According to ML-GGA-PBEsol, La2NiAg (I4/mmm) has a phonon-limited resistivity at 300 K of 43.0 μΩ cm.
According to ML-GGA-PBEsol, Ta2TiBa3O9 (Pmm2) has a phonon-limited resistivity at 300 K of 26.3 μΩ cm.
At the ML-PBEsol with spin–orbit coupling level, AgNi3Sr2As4 (P-4m2) shows a phonon-limited resistivity at 300 K of 35.0 μΩ cm.
According to ML-r²SCAN, CaGaAg (P63/mmc) has a phonon-limited resistivity at 300 K of 20.8 μΩ cm.
At the ML-r²SCAN level, Zn2LaBa (R-3m) shows a phonon-limited resistivity at 300 K of 83 μΩ cm.
According to ML-GGA-PBEsol, Dy5PS4 (Immm) has a phonon-limited resistivity at 300 K of 19.0 μΩ cm.
At the ML-GGA-PBEsol level, GaCu5La2 (Cmcm) shows a phonon-limited resistivity at 300 K of 75 μΩ cm.
At the ML-PBEsol with spin–orbit coupling level, Hf5TmSb5 (Pma2) shows a phonon-limited resistivity at 300 K of 49 μΩ cm.
According to ML-r²SCAN, ZnScGe (Pnma) has a phonon-limited resistivity at 300 K of 37.3 μΩ cm.
According to ML-r²SCAN, Ga6Pt3Sr (P21/m) has a phonon-limited resistivity at 300 K of 38.8 μΩ cm.
According to ML-r²SCAN, Sc9SnBi2O3 (Pmmn) has a phonon-limited resistivity at 300 K of 90 μΩ cm.
At the ML-r²SCAN level, HfCu4Cd (F-43m) shows a phonon-limited resistivity at 300 K of 29.0 μΩ cm.
At the ML-r²SCAN level, Sn2MgY8La3H19 (P3m1) shows a phonon-limited resistivity at 300 K of 69 μΩ cm.
According to ML-r²SCAN, AlZn2CuPd2 (Pmc21) has a phonon-limited resistivity at 300 K of 8.5 μΩ cm.
According to ML-r²SCAN, In4AuSr (Cmcm) has a phonon-limited resistivity at 300 K of 21.9 μΩ cm.
According to ML-r²SCAN, NiP7O9 (P4/mmm) has a phonon-limited resistivity at 300 K of 42.7 μΩ cm.